None of the values below was calculated or measured; each is a machine-learned estimate of what the named method would yield. Some random noise has been added.

In the surrogate HSE06 description of Se on the O sublattice and interstitial Ti in adjacent positions in the quartz-type GeO2 lattice, the binding energy (energy released when two neutral defects form a neutral pair) is -1.19 eV.
For the nearest-neighbour configuration of Al at an interstitial site and the Cl_As substitutional defect in AlAs, we find the surrogate HSE06 binding energy (drop in energy from two distant neutral defects to one neutral pair) to be 1.0 eV.
The value we adopt for the surrogate HSE06 defect binding energy (pair and separate parts all uncharged, positive means bound) of the Hf_i defect next to the H_i defect in In2O3 is -0.1 eV.
Checked the surrogate HSE06 pairwise binding energy for the Sb-on-Zn substitution immediately neighbouring one Bi atom in place of a host Zn atom in wurtzite ZnO (remark: all defects neutral) and got 0.6 eV.
We report the surrogate HSE06 pair stabilization energy (energy saved by combining two neutral defects into a neutral complex) for C at a site normally held by Se in the first coordination shell of the Ca_Mo substitutional defect in monolayer MoSe2 as about 1.4 eV.
Using surrogate HSE06, we find that the binding energy (cost of moving the two defects far apart, all species neutral) for one F atom in an interstitial position as a nearest neighbour of a single Te atom replacing Se in bulk 2H-WSe2 is 1.0 eV.
Checked the surrogate HSE06 neutral-pair binding energy (positive when the pair is more stable than its separate neutral parts) for the Hf-on-Si substitution and an empty Si lattice site side by side in 3C-SiC and got 0.0 eV.
Modelling rock-salt MgO with interstitial Sc sitting right next to Ga at a site normally held by Mg with surrogate HSE06, one finds that the neutral-state binding energy is 3.4 eV.
